Rough figures, taken from calculations and perturbed at random

wurtzite GaN, B_Ga-In_Ga complex | approximate HSE06 | E_B (neutral): 0.54 eV
rock-salt MgO, B on the Mg sublattice next to Al at a site normally held by Mg | approximate HSE06 (remark: Al_Mg–B_Mg(-3) can rearrange into a lower defect; Al_Mg–B_Mg(-3) has rearranged away from the named sites; the host may rearrange around Al_Mg–B_Mg(-3); some electrons of Al_Mg–B_Mg(-3) may be the host's own; Al_Mg–B_Mg can rearrange into a lower defect; some electrons of B_Mg(-2) may be the host's own) | reaction energy gain for Al_Mg(+1) + B_Mg(-2) + 2 e⁻ → Al_Mg–B_Mg(-3): 1.68 eV
monoclinic HfO2, nearest-neighbour configuration of S at a site normally held by O and the H interstitial | approximate HSE06 (remark: S_O–H_i(+7) is lower with its parts further apart; S_O–H_i(+7) may not be converged; the host may rearrange around S_O(+6); S_O(+6) may not be converged; a level of S_O–H_i may be missing) | fixed-charge binding energy for S_O(+6) + H_i(+1) → S_O–H_i(+7): -0.99 eV
alpha-quartz SiO2 (space group P3221), Mg_Si-N_O complex | approximate HSE06 (remark: Mg_Si–N_O can rearrange into a lower defect) | association energy for Mg_Si(-2) + N_O(0) → Mg_Si–N_O(-2): -0.15 eV
zircon-type HfSiO4, F on O's site next to interstitial H | approximate HSE06 (remark: some electrons of F_O–H_i(-4) may be the host's own; the host may rearrange around F_O(-1)) | reaction energy gain for F_O(-1) + H_i(-1) + 2 e⁻ → F_O–H_i(-4): 0.33 eV
zinc-blende GaP (space group F-43m), Mg_Ga-V_Ga pair | approximate HSE06 (remark: Mg_Ga–v_Ga can rearrange into a lower defect; v_Ga can rearrange into a lower defect) | association energy for Mg_Ga(-1) + v_Ga(-1) → Mg_Ga–v_Ga(-2): 0.56 eV
Si2N2O (space group Cmc21), Al occupying one Si site as a nearest neighbour of an empty N lattice site | approximate HSE06 (remark: Al_Si–v_N can rearrange into a lower defect; v_N can rearrange into a lower defect) | pair binding energy (Al_Si(-1) + v_N(+1) → Al_Si–v_N(0)): 1.63 eV
β-Ga2O3, Li interstitial beside Zn substituting for Ga | approximate HSE06 | binding energy associated with Zn_Ga(-1) + Li_i(+1) → Zn_Ga–Li_i(0): 1.04 eV
silicon, S substituting for Si next to substitutional P on the Si site | approximate HSE06 | charge-conserving binding energy for P_Si(+1) + S_Si(0) + e⁻ → P_Si–S_Si(0): 0.79 eV
2H-WSe2 (space group P63/mmc), nearest-neighbour configuration of P on the Se sublattice and interstitial H | approximate HSE06 | binding energy for E_F pinned at the conduction band's bottom: 1.41 eV
4H-SiC, Sc on Si's site next to Sc on Si's site | approximate HSE06 | binding energy at E_F = the valence band's top: -0.07 eV
β-Si3N4, complex of a vacant Si site and interstitial H | approximate HSE06 (remark: the host may rearrange around v_Si–H_i(0); v_Si can rearrange into a lower defect) | binding energy of the complex formed via v_Si(-1) + H_i(+1) → v_Si–H_i(0): 2.47 eV
cubic Y2O3 (space group Ia-3), vacancy left by a missing O atom in the first coordination shell of Zr on the Y sublattice | approximate HSE06 | binding energy associated with Zr_Y(0) + v_O(0) → Zr_Y–v_O(0): 0.02 eV
α-Al2O3, nearest-neighbour pair of C on the Al sublattice and substitutional Ti on the Al site | approximate HSE06 | energy gain upon C_Al(+1) + Ti_Al(+1) → C_Al–Ti_Al(+2): 0.39 eV
rhombohedral LaAlO3 (space group R-3c), nearest-neighbour pair of a single Al vacancy and Mg at a site normally held by Al | approximate HSE06 | energy gain upon Mg_Al(-1) + v_Al(-3) → Mg_Al–v_Al(-4): -0.99 eV
cuprite Cu2O, N on O's site next to Zn on Cu's site | approximate HSE06 | binding energy of the pair in charge state 0: 1.1 eV
monoclinic ZrO2 (space group P21/c), 1NN complex of Sr occupying one Zr site with the F interstitial | approximate HSE06 (remark: Sr_Zr–F_i(-1) can rearrange into a lower defect; the host may rearrange around Sr_Zr–F_i(-1); Sr_Zr–F_i can rearrange into a lower defect; the host may rearrange around Sr_Zr(0); F_i can rearrange into a lower defect) | binding energy (positive if they attract) (Sr_Zr(0) + F_i(-1) → Sr_Zr–F_i(-1)): 2.66 eV
Hf0.5Zr0.5O2 in hafnia's polar orthorhombic form, with Hf and Zr in alternate (001) planes, nearest-neighbor pair of Si on the Hf site and F substituting for O | approximate HSE06 | binding energy (Fermi level at the host's own trapped hole's level): 0.47 eV
wurtzite AlN (space group P63mc), complex of a single C atom replacing N and Si on the Al sublattice at nearest-neighbour separation | approximate HSE06 | binding energy for all-neutral constituents: 5.03 eV
zinc-blende SiGe, phosphorus in place of one germanium atom paired with an O_i interstitial, an ordered alloy | approximate HSE06 | binding energy of the pair in charge state +1: -0.05 eV
α-SnO (space group P4/nmm), K in place of one Sn atom next to K at a Sn site | approximate HSE06 | charge-neutral pair binding energy: -0.72 eV
germanium, Bi_Ge-Sn_Ge complex | approximate HSE06 | energy released by the reaction Bi_Ge(+1) + Sn_Ge(0) → Bi_Ge–Sn_Ge(+1): 0.11 eV
ZrSiO4 (space group I41/amd), single La atom replacing Zr adjacent to the La-on-Zr substitution | approximate HSE06 | Fermi-level-dependent binding energy at the valence band's top: -0.04 eV
hexagonal La2O3 (space group P-3m1), interstitial H next to interstitial H | approximate HSE06 | binding energy (positive if they attract) (between neutral defects): 3.7 eV
C (space group Fd-3m), Be on the C sublattice and Sn occupying one C site on neighbouring sites | approximate HSE06 | binding energy (positive if they attract) (Fermi level at the valence band's top): 5.78 eV
2H-MoS2, Nb at a site normally held by Mo next to N occupying one S site | approximate HSE06 | binding energy associated with N_S(0) + Nb_Mo(-1) + h⁺ → N_S–Nb_Mo(0): 0.03 eV
tetragonal rutile SnO2, Sb on Sn's site next to Zn on Sn's site | approximate HSE06 | complex binding energy for total charge 0: 0.49 eV
zinc-blende InP, complex of S replacing a P atom and Zn on the In site | approximate HSE06 | stabilization energy of the pair in S_P(+1) + Zn_In(-1) → S_P–Zn_In(0): 0.43 eV